Surrogate-model predictions

[ML-predicted r2SCAN+rVV10] Pm-3m Sc3InN(110) on Pbam Ru5Si3(110): work per unit area to separate the interface into two free surfaces = 3.27 J/m^2
[ML-predicted r2SCAN+rVV10] orthorhombic Mo₂C(101)/antifluorite Mg₂Si(110) interface (remark: this method failed a lab check: work of separation): work per unit area to separate the interface into two free surfaces = 2.65 J/m^2
[ML-predicted r2SCAN+rVV10] cubic BaF₂(110)/rhombohedral NaHF₂(112̄0) interface: work per unit area to separate the interface into two free surfaces = 0.58 J/m^2
[ML-predicted r2SCAN+rVV10] cubic TbHg(110)/tetragonal AgGaSe₂(101) interface (remark: this method failed a lab check: work of separation): work per unit area to separate the interface into two free surfaces = 1.75 J/m^2
[ML-predicted r2SCAN+rVV10] trigonal HfTe₂(0001)/cubic ZnGa₂O₄(110) interface (remark: this method failed a lab check: work of separation): work per unit area to separate the interface into two free surfaces = 0.33 J/m^2
[ML-predicted r2SCAN+rVV10] cubic SrO(100)/cuprite Cu₂O(110) interface: work per unit area to separate the interface into two free surfaces = 1.55 J/m^2
[ML-predicted r2SCAN+rVV10] fcc Co(110)/α-Pt₂Si(101) interface: work per unit area to separate the interface into two free surfaces = 3.79 J/m^2
[ML-predicted r2SCAN+rVV10] fcc Ni(100)/cubic PdCu₃(100) interface: work per unit area to separate the interface into two free surfaces = 3.72 J/m^2